# Estimates from a network trained on simulations (not first-principles results)

With ML-r2SCAN+rVV10, we obtain for BeCa4O5 (space group I-4) a mean lattice thermal conductivity with one isotope of each element at 300 K by the Boltzmann equation in r2SCAN of 8.5 W/(m K). With ML-r2SCAN meta-GGA, we obtain for CaLaCuSe3 (space group Cmcm) (at 300 K) an isotopically pure lattice thermal conductivity of 1.42 W/(m K).